Surrogate-model predictions

1. bcc Nb(100)/cubic InAs(100) stack: estimated r2SCAN+rVV10 (remark: this method failed a lab check: work of separation) work of separation 3.07 J/m²
2. Fm-3m ErAs(100) on P63/mmc PtSn(10-11): estimated r2SCAN+rVV10 work of separation 1.8 J/m²
3. rutile-type RuO2(101) with a Zn(0001) overlayer: estimated r2SCAN+rVV10 (remark: this method has passed no lab check, and failed one on pairs that react) work of separation 1.59 J/m²
4. hexagonal WB2(10-12)/cubic TiRu(100) stack: estimated r2SCAN+rVV10 work of separation 5.09 J/m²